Estimated by a model fitted to DFT

Within ML-estimated DFT-HSE06, a pair made of a substitutional Ag impurity at the Zn site and a substitutional Fe impurity at the Zn site in wurtzite ZnO is found to have a binding energy (positive if they attract) (Fermi level at mid-gap) of 0.66 eV.